Neural-network predictions for materials that may not exist:

Formula	Theory	Remark	Predicted band gap (tail states included) [eV]
amorphous Mg45Sb34Al14Ta7 oxide	ML-DFT-HSE06	a learned potential made the glass	4.27
melt-quenched amorphous (SrO)0.446(SiO2)0.411(Al2O3)0.143	ML-DFT-HSE06	a learned potential made the glass	5.26